Machine-learning estimates, not calculations

formula	symmetry	case	functional	remark	result
beta-Ga2O3	-	Ta_Ga substitutional defect and I on the O sublattice side by side	ML-predicted HSE06	shallow levels aren't counted	transition level for +5/+3 relative to the VBM 0.26 eV
wurtzite GaN	-	S on N's site next to Ta on Ga's site	estimated HSE06	-	equilibrium binding energy at mid-gap -1.27 eV
bulk hexagonal BN	-	B on N's site next to Zn on B's site	estimated HSE06	-	reaction energy gain for B_N(-2) + Zn_B(-1) → B_N–Zn_B(-3) -1.28 eV
GeO2	-	Ca interstitial in charge state +2, rutile	ML-estimated r2SCAN	-	migration barrier 0.43 eV
rhombohedral LaAlO3	-	Mg_Al-F_i pair	surrogate HSE06	-	Fermi-level-dependent binding energy at the valence band's top 0.7 eV
monoclinic HfO2	-	one N atom in an interstitial position immediately neighbouring one N atom in an interstitial position	estimated HSE06	-	binding energy associated with N_i(+2) + N_i(+2) → N_i–N_i(+4) -0.1 eV
diamond cubic Si	Fd-3m	Pt on the Si sublattice and a single F atom replacing Si side by side	surrogate HSE06	shallow levels aren't counted	position of the 0/-1 level above the VBM 0.68 eV
rutile TiO2	-	B_Ti-N_O pair	surrogate HSE06	shallow levels aren't counted	transition level above valence band (+6/+4) 0.68 eV
α-Al2O3	-	one O atom in place of a host Al atom and Be substituting for Al on neighbouring sites	surrogate HSE06	-	stabilization energy of the pair in Be_Al(-1) + O_Al(+1) → Be_Al–O_Al(0) 1.19 eV
monoclinic ZrO2	P21/c	As atom occupying a Zr site paired with B substituting for Zr	ML-estimated HSE06	shallow levels aren't counted	ε(+2/+1) − E_V 0.65 eV
α-quartz SiO2	-	P on Si's site next to interstitial H	ML-predicted HSE06	shallow levels aren't counted	(+2/0) level measured from the valence band maximum 3.31 eV
GaP	-	F_int, q = +1, zinc-blende	ML-predicted r2SCAN	-	long-range migration barrier 1.52 eV